Machine-learning estimates, not calculations

estimated r2SCAN+rVV10 gives the CuInSe2(110)/CaWO4(112) interface a work of separation W_sep of 0.39 J m-2.